# Estimates from a network trained on simulations for known or invented materials (not simulated directly)

[ML-r²SCAN] (105)-oriented Ca₂₆CrF₅₄ surface [Immm, no. 71], from the bulk band edges: E_vac − E_VBM = 4.19 eV
[ML-r2SCAN+rVV10] (100)-oriented MgCd₃O₄ surface [P4̄3m, no. 215], from the bulk band edges: E_vac − E_VBM = 5.43 eV
[ML-r2SCAN+rVV10] (0001)-oriented Sr₃Te₂S surface [P3̄m1, no. 164], from the bulk band edges: E_vac − E_VBM = 4.75 eV
[ML-HSE06] FrK2Rb6SbS6 [P-4m2], (110) surface, from the bulk band edges: E_vac − E_VBM = 3.46 eV
[ML-HSE06] (110)-oriented MgZn₄S₅ surface [Cmc2₁, no. 36], from the bulk band edges: E_vac − E_VBM = 6.87 eV
[ML-r²SCAN] (101)-oriented Ba₂SrSi₄B₂O₁₄ surface [I4̄2m, no. 121], from the bulk band edges: E_vac − E_VBM = 6.04 eV
[ML-r²SCAN] In6WO12 [R-3], (11-23) surface, from the bulk band edges: E_vac − E_VBM = 7.28 eV
[ML-HSE06] (011̄2)-oriented alpha-chromia surface, from the bulk band edges: E_vac − E_VBM = 6.63 eV